ML-r2SCAN meta-GGA predicts that a (010)-oriented surface of NiCo₂Sc₂Si in Cmcm, #63 has an electron work function of 3.29 eV.
ML-r2SCAN meta-GGA gives a (113)-oriented surface of RuBa₄Si in P4/nmm, #129 an electron work function of 2.28 eV.